Surrogate-model predictions

* bixbyite In2O3 (Ia-3, no. 206), complex of a Ca-for-In substitution and a N interstitial (Ca_{In}–N_{i}): ML-predicted HSE06 complex binding energy (positive if bound) for Ca_{In}¹⁻ + N_{i}⁰ -> (Ca_{In}–N_{i})¹⁻ 0.38 eV